Panel (b): K2Pr2Bi2O7, room-temperature ML-estimated volume per atom 18.2 Å³.
Panel (b): Pr3GeS2N3, room-temperature ML-estimated volume per atom 19.1 Å³.
Panel (b): Cs2MnSn3Se8, room-temperature ML-estimated volume per atom 34 Å³.
Panel (b): RbZnB3H12, room-temperature ML-estimated volume per atom 11.5 Å³.